Ce2US3 (P-3m1) / ML-r2SCAN meta-GGA / stiffness coefficient c12 41 GPa
K2B3C2N (C2) / ML-r2SCAN meta-GGA / stiffness coefficient c12 51 GPa